Calculated results with some random noise added

zincblende Si0.5Ge0.5, defect pair of Si-site B and a Ge vacancy, alloy with ordered site occupancy
functional: approximate HSE06 hybrid DFT
remark: B_Si–v_Ge(0) can rearrange into a lower defect; B_Si(-1) can rearrange into a lower defect; v_Ge(0) can rearrange into a lower defect
binding energy (positive if they attract) (B_Si(-1) + v_Ge(0) + h⁺ → B_Si–v_Ge(0)): 0.7 eV

wurtzite aluminium nitride, defect pair of N-site O and Al-site Sc
functional: approximate HSE06 hybrid DFT
binding energy (positive if they attract) (Fermi level at the valence band's top): 0.23 eV

hexagonal boron nitride, Hf diffusing interstitially, 2+ charge state, unpaired electrons: 2
functional: approximate HSE06 hybrid DFT
migration barrier (within the (0 0 1) plane): 0.88 eV

hexagonal lanthanum(III) oxide, defect pair of La-site Al and La-site Zr
functional: approximate HSE06 hybrid DFT
binding energy (positive if they attract) (Al_La(0) + Zr_La(+1) → Al_La–Zr_La(+1)): 0.28 eV

cuprite dicopper oxide, defect pair of Cu-site Mg and Cu-site Na
functional: approximate HSE06 hybrid DFT
binding energy (positive if they attract) (Mg_Cu(+1) + Na_Cu(0) → Mg_Cu–Na_Cu(+1)): 1.17 eV

ordered Hf0.5Zr0.5O2 (Pc, #7), defect pair of Hf-site Si and interstitial O, alloy with ordered site occupancy
functional: approximate HSE06 hybrid DFT
binding energy (positive if they attract) (Si_Hf(0) + O_i(0) → Si_Hf–O_i(0)): 1.08 eV

monoclinic HfO2 (P21/c), S on O's site next to interstitial Cu
functional: approximate HSE06 hybrid DFT
remark: a level of S_O–Cu_i may be missing
binding energy (positive if they attract) (between neutral defects): 1.05 eV

m-zirconium oxide, defect pair of Zr-site Ge and Zr-site Nb
functional: approximate HSE06 hybrid DFT
transition level below conduction band (+2/+1): 5.32 eV

zincblende gallium(III) phosphide (F-43m, #216), defect pair of Ga-site Zn and Ga-site Zn
functional: approximate HSE06 hybrid DFT
binding energy (positive if they attract) (Zn_Ga(-1) + Zn_Ga(-1) + h⁺ → Zn_Ga–Zn_Ga(-1)): -0.3 eV

rhombohedral yttrium oxide fluoride, Mn diffusing interstitially, 2+ charge state, unpaired electrons: 5
functional: approximate r2SCAN meta-GGA
remark: In r2SCAN the search met a form with two or more host atoms on other elements' sites, 2.6 eV under the path's top
migration barrier (within the (0 0 1) plane): 2.69 eV

GeO2 (P42/mnm), Al migration by the interstitial mechanism, rutile, charge +3
functional: approximate r2SCAN meta-GGA
migration barrier (along [0 0 1]): 0.56 eV

beta-gallia (C2/m, #12), defect pair of O-site F and Ga-site Fe
functional: approximate HSE06 hybrid DFT
binding energy (positive if they attract) (between neutral defects): 1.84 eV

α-quartz silicon dioxide, defect pair of Si-site Sn and Si-site Zr
functional: approximate HSE06 hybrid DFT
remark: the host may rearrange around Sn_Si–Zr_Si(-1)
binding energy (positive if they attract) (Fermi level at the conduction band's bottom): -0.3 eV

beta-trisilicon tetranitride, defect pair of Si on the N site and Si on the N site
functional: approximate HSE06 hybrid DFT
remark: Si_N–Si_N(-4) may not be converged; some electrons of Si_N–Si_N(-4) may be the host's own
binding energy (positive if they attract) (Si_N(-1) + Si_N(-1) + 2 e⁻ → Si_N–Si_N(-4)): 1.05 eV

WC-type tantalum mononitride, diffusion of Ta-site Co via Ta vacancies
functional: approximate r2SCAN meta-GGA
migration barrier (within the (0 0 1) plane): 2.67 eV

ZnTe (F-43m), Cd migration by the vacancy mechanism, zinc-blende, on Zn's site, paired with a vacancy of Zn, charge -2
functional: approximate r2SCAN meta-GGA
migration barrier (in all three dimensions): 1.21 eV